Machine-learning estimates, not calculations

We ran estimated r2SCAN+rVV10 on AlF₃ (112̄0) covered by Ce (111) (remark: this method failed a lab check: a work of adhesion's change between two substrates) and found that its work of separation is 0.93 J/m².

We ran estimated r2SCAN+rVV10 on AlNbO₄ (110) (C2/m) deposited on Cu₂SiS₃ (010) (Cc) and found that its work of separation is 1.15 J/m².

We ran estimated r2SCAN+rVV10 on Li (100) (Im3̄m) deposited on TiO (201) (C2/m) and found that its work of separation is 1.64 J/m².

We ran estimated r2SCAN+rVV10 on BaPd (010) (Cmcm) deposited on SnF₃ (110) (Fm3̄m) (remark: this method failed a lab check: work of separation) and found that its work of separation is 2.24 J/m².

When Ti₂Se (100) (Pnnm) deposited on TaN (100) (Fm3̄m) is calculated with estimated r2SCAN+rVV10, the work of separation is 2.42 J/m².

We ran estimated r2SCAN+rVV10 on Fdd2 Y3Ge5(001) on I4/mmm In(001) and found that its work of separation is 1.16 J/m².

When Mg₂Sn (111) (Fm3̄m) deposited on ZrO₂ (111) (Fm3̄m) is calculated with estimated r2SCAN+rVV10, the work of separation is 0.82 J/m².

We ran estimated r2SCAN+rVV10 on Pm-3m CoAl(110) on Fm-3m LiCl(100) (remark: this method failed a lab check: work of separation) and found that its work of separation is 0.25 J/m².

We ran estimated r2SCAN+rVV10 on V₃B₄ (001) (Immm) deposited on MgCN₂ (112̄0) (R3̄m) (remark: this method failed a lab check: work of separation) and found that its work of separation is 1.92 J/m².

When Rh (111) (Fm3̄m) deposited on W₂B (211) (I4/mcm) is calculated with estimated r2SCAN+rVV10, the work of separation is 5.7 J/m².

When Fm-3m PbTe(110) on Cc Cu2SiS3(010) is calculated with estimated r2SCAN+rVV10, the work of separation is 0.46 J/m².

We ran estimated r2SCAN+rVV10 on CoAl (100) (Pm3̄m) deposited on Sc₂C (0001) (P3̄m1) and found that its work of separation is 4.37 J/m².

When CoSn (202̄1) (P6/mmm) deposited on MnIr (101) (P4/mmm) is calculated with estimated r2SCAN+rVV10, the work of separation is 3.32 J/m².

We ran estimated r2SCAN+rVV10 on C2/m Ni3Sn4(100) on P-3m1 Pr2O3(0001) (remark: this method failed a lab check: work of separation) and found that its work of separation is 1.39 J/m².

We ran estimated r2SCAN+rVV10 on B (011̄2) (R3̄m) deposited on PbBr₂ (100) (Pnma) and found that its work of separation is 1.52 J/m².

We ran estimated r2SCAN+rVV10 on ScGe₂ (021) (Cmcm) deposited on LaScO₃ (100) (Pnma) (remark: this method failed a lab check: work of separation) and found that its work of separation is 1.12 J/m².

When ZrSi₂ (021) (Cmcm) deposited on KLaS₂ (0001) (R3̄m) is calculated with estimated r2SCAN+rVV10 (remark: this method failed a lab check: work of separation), the work of separation is 0.34 J/m².

We ran estimated r2SCAN+rVV10 on PbSb₂O₆ (101̄2) (P3̄1m) deposited on GaN (112̄0) (P6₃mc) and found that its work of separation is 1.62 J/m².

We ran estimated r2SCAN+rVV10 on Li₂Te (111) (Fm3̄m) deposited on InP (110) (F4̄3m) and found that its work of separation is 0.46 J/m².

We ran estimated r2SCAN+rVV10 on I-42d MgSiAs2(101) on Pm-3m UO3(100) and found that its work of separation is 1.08 J/m².

When BaAl₂O₄ (0001) (P6₃22) deposited on BaF₂ (111) (Fm3̄m) is calculated with estimated r2SCAN+rVV10, the work of separation is 1.28 J/m².

We ran estimated r2SCAN+rVV10 on Li (110) (Im3̄m) deposited on Sn (110) (I4₁/amd) and found that its work of separation is 1.63 J/m².

When NiB (110) (Cmcm) deposited on Cu₂O (110) (Pn3̄m) is calculated with estimated r2SCAN+rVV10 (remark: this method failed a lab check: work of separation), the work of separation is 2.29 J/m².

When BaCu₂O₂ (100) (I4₁/amd) deposited on K₂SO₄ (100) (Pnma) is calculated with estimated r2SCAN+rVV10, the work of separation is 0.73 J/m².